Machine-learning estimates for possibly hypothetical materials.

We ran ML-HSE06+SOC on the InₓGa₁₋ₓP (x = 0.5)/In₀.₁₈₇₅Ga₀.₈₁₂₅As₀.₅₆₂₅Sb₀.₄₃₇₅ heterojunction (substrate: GaAs(001)) (remark: this method failed a lab check) and found that its hole barrier from the first layer into the second is -1.1 eV.
When AuSn₂Y (P4/nmm) is calculated with ML-DFT-r2SCAN, the shear modulus is 32 GPa.
When P on Si's site in Bi2SiO5 (Cmc21) is calculated with an ML model of the study of a defect (r2SCAN, against HSE06's band edges) (remark: further charges may be stable), the defect's formation energy in mid-gap, under the growth that favours it is -0.2 eV.
We ran ML-r2SCAN with HSE06 band edges on Mg_{Ti} in LiRbS₃Ti (C2/c) (remark: further charges may be stable) and found that its transition level above valence band (0/-1) is 0.7 eV.
When Hf migration by the vacancy mechanism in Hf5AlGaC3 (P-3m1) (path: the easiest) is calculated with ML-r2SCAN on a learned potential's paths, the migration barrier is 3.3 eV.
We ran ML-r2SCAN+rVV10 on CdSe₂Zn (I4̄2d) (remark: without LO-TO splitting) and found that its highest zone-center phonon frequency is 218 cm-1.
When Be₂MgTe₃ (Cc) is calculated with ML-r2SCAN+rVV10, quasi-harmonic to first order, the mean linear thermal expansion at 300 K by r2SCAN is 8 10⁻⁶/K.
We ran ML-DFT-r2SCAN on Ge₂LaLiN₄ (P2₁/m) (at 300 K) and found that its isotopically pure lattice thermal conductivity is 6 W/(m K).
We ran ML-DFT-r2SCAN on an amorphous SiO₂–HfO₂ dielectric stack incorporating a layer of Ba–Pa–O with cation fractions of 50% Ba and 50% Pa (remark: a learned potential made the glass; this method failed a lab check; the HfO2 is largely crystalline) and found that its threshold shift is -0.69 V.
We ran ML-r2SCAN+rVV10 on the (001) surface of Cs2CaCdP2 (P41212) and found that its ionization energy is 1.7 eV.
We ran ML-DFT-r2SCAN on Ga₂Ge₄Sr₃ (C2/m) and found that its plasma frequency is 1.9 eV.
We ran ML-r2SCAN+D3 on amorphous AlGeS (atomic ratio Al:Ge:S = 15:16:69) (remark: a learned potential made the glass) and found that its predicted gap without tail states is 2.3 eV.